Output of a DFT surrogate for real and hypothetical materials (not calculations):

- Ni2TiLuSe6 (I-4m2): ML-r²SCAN ρ0λ along the best axis 32.7 ×10⁻¹⁶ Ω m²
- CaCu3Ge2Ru2O12 (C2/m): ML-r²SCAN+U ρ0λ along the best axis 53.0 ×10⁻¹⁶ Ω m²
- Zr3VSe8 (R-3m): ML-r²SCAN+rVV10 ρ0λ along the best axis 52.2 ×10⁻¹⁶ Ω m²
- ZnSn2La2 (C2/m): ML-r²SCAN ρ0λ along the best axis 59.3 ×10⁻¹⁶ Ω m²
- Sr9Ge3N2 (P-3m1): ML-r²SCAN ρ0λ along the best axis 38.7 ×10⁻¹⁶ Ω m²
- BiInNi2Sr (P4/nmm): ML-r²SCAN ρ0λ along the best axis 12.0 ×10⁻¹⁶ Ω m²
- Y2FeSiNi9Te (P21/c): ML-r²SCAN ρ0λ along the best axis 19.3 ×10⁻¹⁶ Ω m²
- Al4Mg3Y (P4/mmm): ML-r²SCAN ρ0λ along the best axis 13.6 ×10⁻¹⁶ Ω m²